Surrogate-model predictions

ML-HSE06 gives the nearest-neighbour configuration of interstitial Co and Si at a site normally held by Hf in monoclinic HfO2 (remark: shallow levels aren't counted) a thermodynamic -1/-2 level above the valence band of 5.17 eV. ML-HSE06 gives a vacancy of N next to interstitial Fe in 2H-AlN (remark: shallow levels aren't counted) a +1/0 thermodynamic level (from VBM) of 3.72 eV. ML-estimated HSE06 predicts that one W atom in place of a host Zr atom directly beside C at an interstitial site in HfZrO4 in Pc (an ordered alloy) (remark: shallow levels aren't counted) has a ε(-1/-2) above the valence band maximum of 4.2 eV. estimated HSE06 predicts that I on N's site next to Ta on Ga's site in alpha-GaN (remark: shallow levels aren't counted) has a +2/+1 level, VBM-referenced of 2.84 eV. ML-estimated HSE06 predicts that Hf in place of one Ga atom paired with Mn in place of one Ga atom in β-Ga2O3 in C2/m (remark: shallow levels aren't counted) has a +2/+1 charge-state transition energy above the VBM of 1.31 eV. surrogate HSE06 gives the Te_C-N_i complex in 4H-SiC in P63mc (remark: shallow levels aren't counted) a (+3/+2) level measured from the valence band maximum of 0.22 eV. surrogate HSE06 gives a nearest-neighbor pair of a S atom occupying an O site and K on the Al site in alpha-Al2O3 in R-3c (remark: shallow levels aren't counted) a ε(+3/+2) above the valence band maximum of 1.13 eV. surrogate HSE06 predicts that Ag on La's site next to Zr on La's site in hexagonal La2O3 (remark: shallow levels aren't counted) has a ε(0/-1) referenced to the valence band edge of 1.17 eV.